Rough figures, taken from calculations and perturbed at random.

Evaluating the segregation energy from bulk Si<sub>0.25</sub>Ge<sub>0.75</sub> for thallium replacing germanium or silicon at the interface between the Ge layer and the Si<sub>0.25</sub>Ge<sub>0.75</sub>(001) substrate (areal density 1.59 × 10¹⁴ cm⁻²) (remark: the alloy is an ordered stand-in) with approximate HSE06 gives about -0.08 eV.
In this work, the segregation energy from bulk GaN for C replacing N at the interface between Al<sub>0.25</sub>Ga<sub>0.75</sub>N and the GaN(0001) substrate (areal density 2.85 × 10¹⁴ cm⁻²) at the approximate HSE06 level is about -0.05 eV.
Density functional theory with approximate HSE06 puts the segregation energy from bulk GaN for interstitial F at the Al<sub>0.25</sub>Ga<sub>0.75</sub>N/GaN(0001) interface (areal density 2.85 × 10¹⁴ cm⁻²) at about -0.14 eV.
Note that the approximate r2SCAN ΔE<sub>seg</sub> (bulk Si → interface) for B in place of Ge or Si at the interface of Si0.5Ge0.5 on Si(110) (0.6×10¹⁴ per cm²) (remark: the alloy is an ordered stand-in) is -0.17 eV.
The approximate r2SCAN number for the segregation energy from bulk GaAs of N replacing As at the interface between Al<sub>0.25</sub>Ga<sub>0.75</sub>As and the GaAs(001) substrate (areal density 1.56 × 10¹⁴ cm⁻²) is -0.32 eV.
The approximate HSE06 functional places the ΔE<sub>seg</sub> (bulk Si → interface) for F as an interstitial at the interface of Si0.5Ge0.5 on Si(111) (1.95×10¹⁴ per cm²) (remark: the alloy is an ordered stand-in) at -0.03 eV.
The value we adopt for the approximate HSE06 segregation energy from bulk GaN of interstitial F at the Al<sub>0.25</sub>Ga<sub>0.75</sub>N/GaN(0001) interface (areal density 2.85 × 10¹⁴ cm⁻²) is -0.12 eV.
